Machine-learning estimates, not calculations

β-Ga2O3, Sr-on-Ga substitution directly beside the Ga_i defect
functional: ML-HSE06
remark: shallow levels aren't counted
thermodynamic +2/0 level above the valence band: 4.03 eV

wurtzite AlN (P63mc), complex of a Ge atom occupying an Al site and interstitial Li
functional: surrogate HSE06
binding energy of the +2 complex: -0.55 eV

CuAu-I ordered InGaAs2, nearest-neighbor pair of an extra, interstitial K atom and Re at a Ga site, an ordered alloy
functional: ML-estimated HSE06
energy lowering upon pairing, Re_Ga(+1) + K_i(+1) → Re_Ga–K_i(+2): -0.16 eV

zinc-blende GaAs, nearest-neighbor pair of a Li atom at an interstitial site and interstitial Co
functional: ML-HSE06
remark: shallow levels aren't counted
location of ε(+2/0) above the valence band edge: 1.26 eV

rutile TiO2 (P42/mnm), La on Ti's site next to interstitial Li
functional: ML-estimated HSE06
binding energy of the +2 complex: 0.08 eV

SiC (P63mc), Ca migration by the vacancy mechanism, 4H, on C's site, paired with a vacancy of C, charge -2
functional: ML-predicted r2SCAN
activation energy for migration: 4.27 eV

alpha-quartz SiO2 (P3221), Sr substituting for Si next to substitutional Te on the O site
functional: ML-predicted HSE06
binding energy of the 0 complex: 4.54 eV

diamond (C), nearest-neighbour configuration of one Cu atom in an interstitial position and a single Ag atom replacing C
functional: ML-estimated HSE06
remark: shallow levels aren't counted
transition level for 0/-1 relative to the VBM: 2.25 eV